# Output of a DFT surrogate for real and hypothetical materials (not calculations)

ML-DFT (r2SCAN) predicts that Li4Mg2TeF12 (C2/c) has a hole mass of 7.7 m_0.
ML-r2SCAN+U predicts that PdP4O12 (Pbcn) has a hole mass of 8.3 m_0.
ML-DFT (r2SCAN) gives Cs2NaTlO3 (P21/c) a hole mass of 9.7 m_0.
ML-DFT (r2SCAN) gives NaPuWO4(SeO4) (P1) a hole mass of 30.9 m_0.
ML-DFT (r2SCAN) predicts that Pb6(GaAs4O16)(AsO4) (P-4) has a hole mass of 5.6 m_0.
ML-DFT (r2SCAN) predicts that Rb3Na3YNb3O4F16 (R3m) has a hole mass of 18.9 m_0.
ML-DFT (r2SCAN) predicts that CsNO2 (Imm2) has a hole mass of 4.5 m_0.
ML-r2SCAN+U+rVV10 predicts that Na3Fe7Sn3As2O21 (P21/c) has a direction-averaged hole mass of 5.6 m_0.
ML-DFT (r2SCAN) predicts that AuMoO4 (P-1) has a hole mass of 1.74 m_0.
ML-r2SCAN+rVV10 predicts that Sr2Ca2Bi3 (C2/m) has a hole mass of 0.81 m_0.
ML-DFT (r2SCAN) predicts that Pb4TiGe3O12 (P-1) has a hole mass of 2.00 m_0.
ML-r2SCAN+rVV10 gives Na2Y2Ge2PbCl8 (R3) a hole mass of 1.09 m_0.
ML-r2SCAN+U gives Ba2CoTaO6 (Fm-3m) a hole mass of 3.7 m_0.
ML-r2SCAN+rVV10, without spin-orbit coupling, averaged at 300 K, over all directions predicts that Ag2HgSiTeSe3 (Cm) has a direction-averaged hole mass of 0.69 m_0.
ML-r2SCAN+U gives CsNiVF6 (C2) a hole mass of 40 m_0.
ML-r2SCAN+rVV10 gives Ba5GeBi2S10 (P212121) a hole mass of 2.67 m_0.